Learned estimates of DFT results (not first-principles results)

| Compound | Method | Remark | Density [g/cm3] |
|---|---|---|---|
| amorphous Ge$_{22}$Sn$_{24}$Se$_{50}$S$_{4}$ | ML-r²SCAN+rVV10 | a learned potential made the glass | 5.00 |